{"compound": "monoclinic Sc₄Ir₃Al", "space_group": "Pm, monoclinic", "method": "ML-r2SCAN", "stiffness matrix element C66 [GPa]": 52.4}
{"compound": "tetragonal Ti₂Os₂Mo", "space_group": "I4/mmm, tetragonal", "method": "ML-r2SCAN", "stiffness matrix element C66 [GPa]": 127.5}